Values estimated by a neural network for known or invented materials (not calculations).

[an ML model of the study of a defect (r2SCAN+rVV10, against HSE06's band edges)] orthorhombic SnS [Cmcm], H at an interstitial site (remark: further charges may be stable): defect formation energy at mid-gap under the most favorable growth conditions = 1.51 eV
[ML-G0W0 with spin-orbit coupling] orthorhombic Sc2S3 [Fddd]: predicted E_g = 2.37 eV
[ML-r²SCAN] Rh2TiIn [P-3]: ħω_p = 3.06 eV
[ML-r2SCAN+U] monoclinic Li3Fe2O5 [Cc]: electron band mass = 5.6 m_e
[ML-r2SCAN with HSE06 band edges] triclinic CsAuI4O12 [P-1], Au vacancy (remark: further charges may be stable): E(0/-) - E_VBM = 1.86 eV
[ML-HSE06] triclinic Mg2ZrVO6 [P-1]: predicted E_g = 2.85 eV
[ML-r²SCAN] orthorhombic MgTiO3 [Pnma], (210) surface, from the bulk band edges: E_vac − E_VBM = 7.28 eV
[ML-r²SCAN] monoclinic Ti2BeZnAsP3 [C2]: r2SCAN electronic dielectric constant = 14.5
[ML-r²SCAN] orthorhombic V4ZnNi [Pma2]: G = 74 GPa
[ML-r²SCAN] triclinic Bi7Pt4 [P-1]: G = 23.3 GPa
[ML-r²SCAN] amorphous Sb44La21Ge20Ga15 oxide (remark: a learned potential made the glass): static relative permittivity = 14.6
[ML-r2SCAN+rVV10 with HSE06 band edges] FeS2(100)/SnTe(100) heterointerface, fit 2: valence band lineup (FeS2 measured from SnTe) = -1.71 eV
[ML-HSE06+SOC] CdSe/Hg0.8125Cd0.1875Te grown on ZnTe(001) (remark: this method failed a lab check): valence band lineup (CdSe measured from Cd0.1875Hg0.8125Te) = -1.24 eV
[ML-r2SCAN+rVV10] Pnma LaYO3(100) on P-43m Cu3TaS4(110) (remark: this method failed a lab check): work of separation = 1.08 J/m^2
[ML-HSE06] rhombohedral Al6Ge5 [R-3c], Ni at the Ge position (remark: further charges may be stable): E(+/0) - E_VBM = 0.08 eV
[ML-r²SCAN] diamond(111)/CaSi interface: interface energy per unit area = 3.15 J/m^2
[ML-r²SCAN] monoclinic La4AuC [C2/c]: room-temperature resistivity = 215 μΩ cm
[ML-r2SCAN+rVV10 with HSE06 band edges] film of CuZn(110) on ZrO2(210) (polar orthorhombic hafnia structure): φ_Bn = 1.96 eV
[ML-r2SCAN+rVV10] rhombohedral AlSn4Sb5 [R3m]: m_h* = 0.38 m_e
[ML-r2SCAN+rVV10] triclinic Rb2PbHgI6 [P1]: predicted E_g = 2.12 eV
[ML-r²SCAN] a-Ca25Co52Ru23 (remark: a learned potential made the glass; the modulus is about 15% above a fully relaxed glass's): Young's modulus E = 68 GPa
[ML-r²SCAN] La2Al7Fe11Po8Au4 [Cm]: bulk elastic modulus = 59 GPa
[ML-r²SCAN] triclinic Ca5Cr2O7 [P-1] (remark: without LO-TO splitting): highest optical phonon frequency at Γ = 598 cm^-1
[ML-r²SCAN] hexagonal RbNaZn2Hg2 [P6/mmm], (10-10) surface: workfunction = 2.48 eV